Estimates, from a fitted model

For each compound: ML-estimated dielectric constant; ML-estimated volume per atom [Å³]
Na2PtBr4 6.3 29